Q: What does ML-DFT-r2SCAN give for Zr24SbO47 (space group P1)?
A: The electron effective mass m* is 11.1 m0.

Q: What does ML-r2SCAN+rVV10 give for C14H21NO (space group P21)?
A: The electron effective mass m* is 5.7 m0.

Task: estimate the ML-r2SCAN+rVV10 result for KCdWTe2Cl3 (space group P2, no. 3).
Answer: electron effective mass m* 1.50 m0

Task: estimate the ML-r2SCAN+rVV10 result for BaTiCdSi12Se7 (space group C2/c, no. 15).
Answer: electron effective mass m* 0.65 m0